ML estimates for possibly hypothetical materials

When the Ni_Ga defect in orthorhombic AlGaMnSeTe3 in Pmn2_1, No. 31 is calculated with ML-r²SCAN+rVV10 with HSE06 band edges (remark: further charges may be stable), the trap level Et − Ev (0/1-) is 0.5 eV.